Surrogate-model predictions

{"formula": "InP", "case": "Se_P–Cr_i", "xc": "ML-predicted hybrid DFT (HSE06)", "binding energy (positive if they attract) (Fermi level at the conduction band's bottom) [eV]": 0.11}
{"formula": "4H-SiC", "case": "B_C–Li_i", "xc": "ML-predicted hybrid DFT (HSE06)", "binding energy (positive if they attract) (B_C(-1) + Li_i(+1) → B_C–Li_i(0)) [eV]": 1.03}